These calculated values have been blurred a little, so none is exact.

For the crystalline HfNb/a-HfO2 interface, with 2 interfacial O atoms per nm² (remark: a learned potential made the glass), the work of separation W_sep without relaxation at the approximate r2SCAN level of theory is about 4.51 J/m2.
The work of separation W_sep without relaxation that approximate r2SCAN assigns to the crystalline osmium/a-Al2O3 interface (remark: a learned potential made the glass) is about 1.5 J/m2.
Note that the approximate r2SCAN work of separation W_sep without relaxation for the rhenium/a-HfSiO4 interface (remark: a learned potential made the glass) is 1.34 J/m2.
The approximate r²SCAN+rVV10 prediction for the ideal work of separation (unrelaxed) of 1L germanium monosulfide/tantalum carbide (100) is 0.81 J/m2.
In the approximate r2SCAN description of the Ni3Co/a-SiO2 interface (remark: a learned potential made the glass), the work of separation W_sep without relaxation is 0.88 J/m2.
Using approximate r2SCAN, we find that the work of separation W_sep without relaxation for the crystalline osmium/a-ZrO2 interface, with 4.5 interfacial O atoms per nm² (remark: a learned potential made the glass) is about 1.79 J/m2.
For 1L germanium selenide/cobalt(10-10) (remark: the sheet didn't stay whole), the approximate r²SCAN+rVV10 ideal work of separation (unrelaxed) is 3.18 J/m2.
If approximate r2SCAN is used for the crystalline RuW/a-HfSiO4 interface (remark: a learned potential made the glass), the resulting work of separation W_sep without relaxation is about 1.7 J/m2.
The work of separation W_sep without relaxation that approximate r2SCAN assigns to the CaTi/a-SiO2 interface (remark: a learned potential made the glass) is about 2.47 J/m2.
In this work, the ideal work of separation (unrelaxed) for monolayer GaSe on Bi(01-12) at the approximate r²SCAN+rVV10 level is 0.6 J/m2.
At the approximate r2SCAN level, the work of separation W_sep without relaxation for Ti3Tl on amorphous Al2O3 (remark: a learned potential made the glass) is 1.43 J/m2.
